Estimates, from a fitted model

# ML-estimated hardness [GPa]
Pt$_{0.97}$Sb$_{0.55}$Bi$_{1.37}$S$_{0.03}$ = 4.60
Ba3Ho2Se5Cl2 (I4/mmm) = 1.81
HfMo$_2$N$_8$ = 6.8
TbB$_{1.4}$Ge$_{0.6}$ = 10.8
AlSCu$_2$ = 2.52
Ba$_4$Mg$_2$Te$_9$P$_{10}$ = 2.72
Cr$_{1.95}$Tm$_{0.05}$O$_3$ = 23.3
Tm$_2$BIrPt$_5$ = 5.8
Nb$_2$C = 9.7
Zr$_2$Ru = 4.27
LaAg$_{0.72}$Au$_{0.28}$Sb$_2$ = 2.31